TaRh<sub>9</sub>Sn<sub>2</sub> [Amm2, #38]
functional: ML-r²SCAN
permittivity at 633 nm (ε2): 33.2

Mg<sub>3</sub>Rh<sub>4</sub>Al [Im-3m, #229]
functional: ML-r²SCAN
permittivity at 633 nm (ε2): 13.5

Sr<sub>3</sub>In [Pm-3m, #221]
functional: ML-r²SCAN
permittivity at 633 nm (ε2): 9.9

Ba<sub>3</sub>IrMg<sub>3</sub> [C2/m, #12]
functional: ML-r²SCAN
permittivity at 633 nm (ε2): 11.4

NbFeBe [R3c, #161]
functional: ML-r²SCAN
permittivity at 633 nm (ε2): 27.4

NbFe<sub>4</sub>Rh<sub>2</sub> [P4<sub>2</sub>/mnm, #136]
functional: ML-r²SCAN
permittivity at 633 nm (ε2): 30.4

ordered Ta<sub>0.5</sub>Nb<sub>0.5</sub>N [Amm2, #38]
functional: ML-r²SCAN
permittivity at 633 nm (ε2): 19.6

Ba2LaGe6 [Immm]
functional: ML-r²SCAN
permittivity at 633 nm (ε2): 12.8

TbPuGa<sub>2</sub> [Cmcm, #63]
functional: ML-r²SCAN
permittivity at 633 nm (ε2): 20.1

MgPt3As2 [Pmc21]
functional: ML-r²SCAN
permittivity at 633 nm (ε2): 20.2

Y<sub>6</sub>InSi<sub>2</sub>Se<sub>3</sub> [C2/m, #12]
functional: ML-r2SCAN+rVV10
permittivity at 633 nm (ε2): 10.3

YPtPdIn [F-43m, #216]
functional: ML-r²SCAN
permittivity at 633 nm (ε2): 6.3